compound	symmetry	system	functional	result
orthorhombic BeAgP	Pnma	300 K	ML-r2SCAN meta-GGA	isotopically pure lattice thermal conductivity 2.3 W/(m K)
monoclinic ZrPt2O6	C2/m	temperature: 300	ML-r2SCAN meta-GGA	mean lattice thermal conductivity with one isotope of each element at 300 K by the Boltzmann equation in r2SCAN 34 W/(m K)
orthorhombic NbRhS4	Pmn2_1	300 K	ML-r2SCAN+rVV10	isotopically pure lattice thermal conductivity 17 W/(m K)
monoclinic Nb2OsS6	Cm	temperature: 300	ML-r2SCAN+rVV10	mean lattice thermal conductivity with one isotope of each element at 300 K by the Boltzmann equation in r2SCAN 36 W/(m K)
trigonal SrSb2Te4	P3_121	300 K	ML-r2SCAN+rVV10	isotopically pure lattice thermal conductivity 0.8 W/(m K)
monoclinic CeAl14Si4P19	C2	-	ML-r2SCAN+rVV10	mean lattice thermal conductivity with one isotope of each element at 300 K by the Boltzmann equation in r2SCAN 18 W/(m K)
orthorhombic LaLuSc2O6	Pmc2_1	300 K	ML-r2SCAN meta-GGA	isotopically pure lattice thermal conductivity 2.2 W/(m K)
tetragonal CuIn3P2S2	P-4m2	300 K	ML-r2SCAN meta-GGA	isotopically pure lattice thermal conductivity 9 W/(m K)